Machine-learning estimates, not calculations

ML-estimated HSE06 predicts that the C_N-Fe_Al pair in wurtzite AlN has a charge-conserving binding energy for C_N(-1) + Fe_Al(0) → C_N–Fe_Al(-1) of 0.36 eV.
ML-estimated r2SCAN gives mobile interstitial Te in charge state 0 in BeO (wurtzite) a long-range migration barrier of 1.37 eV.
estimated HSE06 predicts that N on O's site next to Sc on Zn's site in crystalline InGaZnO4, with Ga and Zn ordered in rows (remark: shallow levels aren't counted) has a +6/+5 charge-state transition energy above the VBM of 0.1 eV.
ML-predicted HSE06 predicts that Ta substituting for Hf next to interstitial Mn in polar orthorhombic HfO2 has a reaction energy gain for Ta_Hf(+1) + Mn_i(+5) → Ta_Hf–Mn_i(+6) of -0.49 eV.
ML-HSE06 predicts that a single S atom replacing O next to C at a site normally held by O in hafnon, HfSiO4 has an association energy for C_O(+1) + S_O(0) → C_O–S_O(+1) of 1.73 eV.
estimated HSE06 predicts that a nitrogen vacancy paired with a missing nitrogen atom in alpha-GaN has an association energy for v_N(0) + v_N(0) → v_N–v_N(0) of 1.07 eV.
ML-HSE06 predicts that Lu on the Zr sublattice immediately neighbouring S substituting for O in m-ZrO2 has a defect-pair binding energy for Lu_Zr(-1) + S_O(+2) → Lu_Zr–S_O(+1) of 0.64 eV.
surrogate DFT (r2SCAN) gives vanadium interstitial migration in α-quartz germanium oxide (neutral charge state) a migration barrier of 0.82 eV.